Estimates for ideal, clean interfaces

MoP (10-11) (P-6m2) with a LaSn3 (111) (Pm-3m) overlayer by ML-estimated r2SCAN+rVV10 → interface separation energy 2.4 J m⁻²
HfZrO4 (001) (P2_1) [ferroelectric hafnia (100)] with a BiOCl (001) (P4/nmm) overlayer by ML-estimated r2SCAN+rVV10 → interface separation energy 0.3 J m⁻²
RbLuO2 (0001) (R-3m) with a Pr2O2Te (101) (I4/mmm) overlayer by ML-estimated r2SCAN+rVV10 → interface separation energy 0.5 J m⁻²
R3m NiS(11-20) on P63/mmc Zr2InN(0001) by ML-estimated r2SCAN+rVV10 → interface separation energy 4.1 J m⁻²
Mg2V2O7 (001) (P-1) with an Ag (111) (Fm-3m) overlayer by ML-estimated r2SCAN+rVV10 (remark: this method failed a lab check: work of separation) → interface separation energy 0.6 J m⁻²
Li (110)/polar orthorhombic hafnia-type ZrO2 (100) interface by ML-estimated r2SCAN+rVV10 (remark: this method failed a lab check: a work of adhesion's change between two substrates) → work of interfacial separation per unit area 1.6 J m⁻²
P4/nmm BiOBr(001) on Fm-3m SrO(100) by ML-estimated r2SCAN+rVV10 → interface separation energy 0.4 J m⁻²
Pnnm FeAs2(101) on P3121 BaZnO2(01-12) by ML-estimated r2SCAN+rVV10 → interface separation energy 1.3 J m⁻²
P63/mmc Zr2InN(0001) on P4/mmm Sr2Nb5O9(001) by ML-estimated r2SCAN+rVV10 → interface separation energy 2.6 J m⁻²
Fd-3m Bi2Ir2O7(111) on Fm-3m PbSe(111) by ML-estimated r2SCAN+rVV10 (remark: this method failed a lab check: work of separation) → interface separation energy 0.8 J m⁻²
BaNiO3 (10-10) (P6_3/mmc) with a Hf3AlN (001) (Cmcm) overlayer by ML-estimated r2SCAN+rVV10 (remark: this method failed a lab check: work of separation) → interface separation energy 3.8 J m⁻²
Fm-3m Cs2SnCl6(100) on Aea2 Si2CN4(100) by ML-estimated r2SCAN+rVV10 → interface separation energy 0.2 J m⁻²
Pm-3m VRh3(100) on P63/mmc MoS2(0001) by ML-estimated r2SCAN+rVV10 (remark: this method failed a lab check: work of separation) → interface separation energy 2 J m⁻²
PtGe2 (110) (Pnnm) with a Co2Si (101) (Pnma) overlayer by ML-estimated r2SCAN+rVV10 → interface separation energy 3.1 J m⁻²
Co(0001) on MgF2(100) (rutile structure) by ML-estimated r2SCAN+rVV10 (remark: this method failed a lab check: a work of adhesion's change between two substrates) → work of interfacial separation per unit area 0.4 J m⁻²
HfB2 (10-11) (P6/mmm) with a TiB (001) (Pnma) overlayer by ML-estimated r2SCAN+rVV10 → interface separation energy 4 J m⁻²
Ru5Si3 (010) (Pbam) with an Ag (110) (Fm-3m) overlayer by ML-estimated r2SCAN+rVV10 → interface separation energy 2.9 J m⁻²
BaTiO3 (100) (P4mm) with a K3P (0001) (P6_3/mmc) overlayer by ML-estimated r2SCAN+rVV10 → interface separation energy 0.8 J m⁻²
Fm-3m Li2O(111) on Fddd RuGa2(001) by ML-estimated r2SCAN+rVV10 → interface separation energy 0.7 J m⁻²
P63/mmc Er(10-10) on P2/c NiWO4(120) by ML-estimated r2SCAN+rVV10 (remark: this method failed a lab check: work of separation) → interface separation energy 3.9 J m⁻²
Pt3Sn(111) on HfO2(210) (polar orthorhombic hafnia structure) by ML-estimated r2SCAN+rVV10 (remark: this method failed a lab check: a work of adhesion's change between two substrates) → work of interfacial separation per unit area 1.3 J m⁻²
Sn(100) on VSi2(0001) (C40 structure) by ML-estimated r2SCAN+rVV10 (remark: this method has passed no lab check, and failed one on pairs that react) → work of interfacial separation per unit area 1.7 J m⁻²
SrY2O4 (001) (Pnma) with a LaBi (100) (Fm-3m) overlayer by ML-estimated r2SCAN+rVV10 (remark: this method failed a lab check: work of separation) → interface separation energy 1 J m⁻²
I4/mmm In(110) on P212121 Ag2GeO3(001) by ML-estimated r2SCAN+rVV10 (remark: this method failed a lab check: work of separation) → interface separation energy 1.9 J m⁻²
Li2S (111) (Fm-3m) with a PtSn (10-10) (P6_3/mmc) overlayer by ML-estimated r2SCAN+rVV10 (remark: this method failed a lab check: work of separation) → interface separation energy 0.5 J m⁻²
YPO4 (110) (I4_1/amd) with a Ta2C (10-10) (P-3m1) overlayer by ML-estimated r2SCAN+rVV10 (remark: this method failed a lab check: work of separation) → interface separation energy 1.9 J m⁻²
SrF2 (110) (Fm-3m) with a BaTe2 (112) (I4/mcm) overlayer by ML-estimated r2SCAN+rVV10 → interface separation energy 0.6 J m⁻²
InNbO4 (110) (P2/c) with a TiTc (110) (Pm-3m) overlayer by ML-estimated r2SCAN+rVV10 (remark: this method failed a lab check: work of separation) → interface separation energy 2.4 J m⁻²
MgAg (100) (Pm-3m) with an YSi2 (103) (I4_1/amd) overlayer by ML-estimated r2SCAN+rVV10 → interface separation energy 1.7 J m⁻²
TiO2 (112) (I4_1/amd) with a Li2Te (111) (Fm-3m) overlayer by ML-estimated r2SCAN+rVV10 → interface separation energy 0.5 J m⁻²
Pb (111)/Zr-terminated SrZrO3 (010) interface by ML-estimated r2SCAN+rVV10 (remark: this method failed a lab check: a work of adhesion's change between two substrates) → work of interfacial separation per unit area 0.6 J m⁻²
Nb3Ge (100) (Pm-3n) with a CuSe2 (010) (Pnnm) overlayer by ML-estimated r2SCAN+rVV10 → interface separation energy 3.2 J m⁻²